Machine-learning estimates for real and hypothetical materials (not simulated directly):

[ML-DFT-r2SCAN] Mn2Sn (I4/mcm, tetragonal): maximum local magnetic moment = 4 Bohr magnetons
[ML-DFT-r2SCAN] Mn4Si2SnGe (Cmcm): maximum local magnetic moment = 3.1 Bohr magnetons
[ML-r²SCAN+U+rVV10] CoMoSO6 (P21212, orthorhombic): maximum local magnetic moment = 2.7 Bohr magnetons
[ML-DFT-r2SCAN] Co3Mn24Si5 (Pm-3m, cubic): maximum local magnetic moment = 3.6 Bohr magnetons
[ML-DFT-r2SCAN] TiCo2As (Fm-3m, cubic): maximum local magnetic moment = 1.3 Bohr magnetons
[ML-DFT-PBEsol] ScCrSi (P4/nmm, tetragonal): maximum local magnetic moment = 1.2 Bohr magnetons
[ML-DFT-r2SCAN] ThCo2As2 (P4/nmm): maximum local magnetic moment = 1.0 Bohr magnetons
[ML-DFT-r2SCAN] Mn2SiGe (P1): maximum local magnetic moment = 2.9 Bohr magnetons
[ML-r²SCAN+U] CaMn6O12 (C2/m): maximum local magnetic moment = 3.2 Bohr magnetons
[ML-DFT-r2SCAN] Tm2FeCoB2 (P-4m2, tetragonal) (remark: 4f moments left out): maximum local magnetic moment = 1.4 Bohr magnetons
[ML-DFT-r2SCAN] Sb2MnCoNi2 (Pmc21, orthorhombic): maximum local magnetic moment = 3.9 Bohr magnetons
[ML-DFT-r2SCAN] AlVCo2As2Pt6 (Pmmm, orthorhombic): maximum local magnetic moment = 2.0 Bohr magnetons
[ML-DFT-r2SCAN] ZnMnFe4O8 (F-43m, cubic): maximum local magnetic moment = 4 Bohr magnetons
[ML-DFT-r2SCAN] Pd3Co7 (C2/m, monoclinic): maximum local magnetic moment = 2.2 Bohr magnetons
[ML-DFT-r2SCAN] Ni2Th7O12 (Cmmm, orthorhombic): maximum local magnetic moment = 0.17 Bohr magnetons
[ML-r²SCAN+D4] Ta3Ni2SbPd6 (P4/mbm, tetragonal): maximum local magnetic moment = 0.27 Bohr magnetons
[ML-DFT-r2SCAN] LaRuB (P4/nmm, tetragonal): maximum local magnetic moment = 0.10 Bohr magnetons
[ML-DFT-r2SCAN] RhFe3Si4 (Im-3m, cubic): maximum local magnetic moment = 0.7 Bohr magnetons
[ML-DFT-r2SCAN] EuPO (Amm2, orthorhombic): maximum local magnetic moment = 7 Bohr magnetons
[ML-DFT-r2SCAN] Al14CoIr13 (P4/mmm, tetragonal): maximum local magnetic moment = 1.2 Bohr magnetons
[ML-r²SCAN+rVV10] NaCr4Rh(LiO)20(Li2HNF2)3(LiN)F2 (P1, triclinic): maximum local magnetic moment = 0.9 Bohr magnetons
[ML-DFT-r2SCAN] AgNiAlI6 (R3, rhombohedral): maximum local magnetic moment = 1.5 Bohr magnetons
[ML-r²SCAN+U] Mn3SnO8 (R-3m, rhombohedral): maximum local magnetic moment = 2.7 Bohr magnetons
[ML-DFT-r2SCAN] Fe6GaSn (P4/mmm): maximum local magnetic moment = 2.8 Bohr magnetons